* F-43m SiGe(110) on I-42d CuGaS2(110), fit 2: ML-r2SCAN+rVV10 (remark: this method failed a lab check) separation work 1.86 J/m2
* CaPtF6(01-12) covered by In(001): ML-r2SCAN+rVV10 (remark: this method failed a lab check) separation work 1.00 J/m2
* HfPd3/diamond(001): ML-r2SCAN meta-GGA interfacial energy 4.69 J/m2
* SnGe11N16 (Pm): ML-r2SCAN meta-GGA (remark: without LO-TO splitting) highest Γ-point phonon frequency 924 cm-1
* AgS12N2H8Cl (C2): ML-r2SCAN and r2SCAN+rVV10 high-frequency dielectric constant 4.03
* MgSc2SiC (P4/mmm), (421) slab: ML-r2SCAN meta-GGA surface energy 1.66 J/m2
* BiHf2YK2S8 (P4_2/nnm): ML-HSE06, on the structure from r2SCAN+rVV10 electronic contribution to the relative permittivity at the HSE06 level 5.83
* AlY4Se3 (R-3m), (01-18) slab: ML-r2SCAN meta-GGA vacuum work function 3.14 eV
* Nb2ScO6 (P-62m): ML-DFT (PBEsol) B0 205 GPa
* CaNaCsTe2 (Imm2): ML-r2SCAN+rVV10 estimated VBM–CBM gap 2.77 eV
* crystalline WNiN2/Al2O3, with 2 O/nm² at the interface: ML-r2SCAN meta-GGA (remark: a learned potential made the glass; this method failed a lab check) effective workfunction Φ_eff 4.62 eV
* LaIr2 on InAs(110): ML-r2SCAN meta-GGA interfacial energy 0.15 J/m2